Estimated by a model fitted to DFT

Compound	Theory	Remark	Result
cubic PbS(111) with a cubic InAs(111)A overlayer	ML-predicted r2SCAN+rVV10	-	work per unit area to separate the interface into two free surfaces 0.56 J/m^2
Rh(111) in contact with SrVO3(110)	ML-predicted r2SCAN+rVV10	this method has passed no lab check, and failed one on pairs that react	reversible work per unit area to separate the interface into two free surfaces 1.42 J/m^2
Ca(001) on Na2O(110) (antifluorite structure)	ML-predicted r2SCAN+rVV10	this method failed a lab check: a work of adhesion's change between two substrates	reversible work per unit area to separate the interface into two free surfaces 1.01 J/m^2
tetragonal ZrS(001) with a cubic Nb(110) overlayer	ML-predicted r2SCAN+rVV10	-	work per unit area to separate the interface into two free surfaces 2.46 J/m^2
NiAl(110) on SiO2(100) (rutile structure)	ML-predicted r2SCAN+rVV10	this method failed a lab check: a work of adhesion's change between two substrates	reversible work per unit area to separate the interface into two free surfaces 0.28 J/m^2
orthorhombic BaPdS2(110) with a rhombohedral Bi4Se3(0001) overlayer	ML-predicted r2SCAN+rVV10	this method failed a lab check: work of separation	work per unit area to separate the interface into two free surfaces 0.37 J/m^2
P4/nmm NdOBr(001) on P-3m1 SrZn2As2(10-11)	ML-predicted r2SCAN+rVV10	-	work per unit area to separate the interface into two free surfaces 0.3 J/m^2
Pm-3n W(110) on R-3m LaSb5O12(10-14)	ML-predicted r2SCAN+rVV10	this method failed a lab check: work of separation	work per unit area to separate the interface into two free surfaces 3.08 J/m^2
cubic TaN(100) with a cubic CuAu3(110) overlayer	ML-predicted r2SCAN+rVV10	-	work per unit area to separate the interface into two free surfaces 1.96 J/m^2
cubic TiNiSn(100) with a cubic Cr(100) overlayer	ML-predicted r2SCAN+rVV10	this method failed a lab check: work of separation	work per unit area to separate the interface into two free surfaces 2.73 J/m^2
monoclinic ZrSe3(001) with a rhombohedral Bi3Se4(0001) overlayer	ML-predicted r2SCAN+rVV10	this method failed a lab check: work of separation	work per unit area to separate the interface into two free surfaces 0.3 J/m^2
cubic Mo(100) with a cubic SrPd2(111) overlayer	ML-predicted r2SCAN+rVV10	-	work per unit area to separate the interface into two free surfaces 2.59 J/m^2